According to ML-r²SCAN+U, a (110)-oriented surface of wolframite-type NiWO4 (from the bulk band edges) has an IP of 8.19 eV.

At the ML-HSE06 level, the (101) surface of Zn3NiF8 (space group C2/c) (from the bulk band edges) shows an IP of 9.39 eV.

According to ML-HSE06, a (211)-oriented surface of NaYO2 (space group #141) (from the bulk band edges) has an IP of 5.62 eV.

At the ML-r²SCAN+U level, a (110)-oriented surface of Li5VCrF11 (space group #216) (from the bulk band edges) shows an IP of 5.68 eV.

At the ML-HSE06 level, a (011)-oriented surface of Ba4V4TeW3O24 (space group #1) (from the bulk band edges) shows an IP of 7.23 eV.

According to ML-r²SCAN+rVV10, a (001)-oriented surface of GaGeS3 (space group #12) (from the bulk band edges) has an IP of 5.97 eV.

According to ML-r²SCAN+rVV10, a (110)-oriented surface of B2BiSb (space group #122) (from the bulk band edges) has an IP of 4.41 eV.

According to ML-HSE06, a (110)-oriented surface of K8ZrS6O24 (space group #12) (from the bulk band edges) has an IP of 7.29 eV.

At the ML-HSE06 level, a (001)-oriented surface of NbSnSbO6 (space group #137) (from the bulk band edges) shows an IP of 6.22 eV.

According to ML-r2SCAN, a (011)-oriented surface of BeGa2SiN4 (space group #20) (from the bulk band edges) has an IP of 6.63 eV.

At the ML-r²SCAN+rVV10 level, the (11-20) surface of MgIn4As4Se (space group R3m) (from the bulk band edges) shows an IP of 5.10 eV.

According to ML-HSE06, a (310)-oriented surface of Li2BeGeO4 (space group #20) (from the bulk band edges) has an IP of 8.15 eV.